Output of a DFT surrogate for possibly hypothetical materials (not first-principles results):

ML-r2SCAN with HSE06 band edges gives Fe substituting for O in LaYO3 [No. 73] (remark: further charges may be stable) a transition level above valence band (+1/0) of 3.28 eV.
ML-r2SCAN with HSE06 band edges predicts that the O self-interstitial in NbBiO4 [No. 15] (remark: further charges may be stable) has a transition level above valence band (+1/0) of 0.83 eV.